Compound  Space group  Case  Functional  Remark  Result
InxGa1−xAs (x = 0.125)/Hg0.6875Mg0.3125S0.6875Se0.3125 heterostructure (substrate: AlAs(001))  -  -  ML-HSE06 + spin-orbit coupling  this method failed a lab check  band offset VBM(first layer) − VBM(second layer) 0.7 eV
SrDyO2F(112) slab  Pnma  -  ML-r²SCAN  4f levels left out  VBM depth below vacuum 5.1 eV
single-layer MoS2 in contact with Cu3Au(111)  -  -  ML-r2SCAN+rVV10 with HSE06 band edges  this method failed a lab check  n-SBH 0.5 eV
Ni3AsS4  P-43m  -  ML-r²SCAN  -  plasma frequency 2.3 eV
In–Ge–Se glass (16 at.% In, 15 at.% Ge and 69 at.% Se)  -  -  ML-r2SCAN with HSE06's shift  a learned potential made the glass; this method failed a lab check  predicted Tauc bandgap Eg 1.5 eV
K2Se3(010) [Cmc2_1] deposited on Mg2Si(111) [Fm-3m], coincidence cell 3  -  -  ML-r2SCAN+rVV10  this method failed a lab check  work of separation W_sep 0.7 J/m^2
PbTiO3/Sr0.5Ca0.5Hf0.75Sn0.25O3 heterostructure (substrate: NdScO3(001))  -  -  an ML model of a dielectric-dependent hybrid + spin-orbit coupling  this method failed a lab check  band offset VBM(first layer) − VBM(second layer) 1.7 eV
Ba2YPaO6  Pbcm  -  ML-r²SCAN  -  ΔHf -3.6 eV per atom
CaNi5F2  Immm  neutral Ni monovacancy (VNi), Ni-rich growth conditions  ML-r²SCAN  -  ΔEf 0.2 eV
YSi2(103) [I4_1/amd] contact on LiH(100) [Fm-3m], coincidence cell 2  -  -  ML-r2SCAN+rVV10 with HSE06 band edges  this method failed a lab check  n-SBH 1.9 eV
Cd(0001)/Na2O(110)  -  -  ML-r2SCAN+rVV10 with HSE06 band edges  -  n-SBH 0.8 eV
AuSb2Te  R-3m  -  ML-r2SCAN+rVV10  -  plasma frequency 9.1 eV
CdTe  F-43m  N interstitial defect (N_{i})  an ML model of the study of a defect (r2SCAN, against HSE06's band edges)  further charges may be stable  defect formation energy for a midgap Fermi level, minimized over the allowed atomic chemical potentials 4.5 eV
Sc3MnPd3Ge2  P-62m  -  ML-r²SCAN  -  plasma frequency 2.6 eV
Ru3Pd  I4/mmm  (112) surface  ML-r²SCAN  -  DFT-r2SCAN CO adsorption energy -2.2 eV
4H-SiC(000-1)/Cr3Ge interface  -  -  ML-r2SCAN with HSE06 band edges  this method failed a lab check  n-SBH 1.4 eV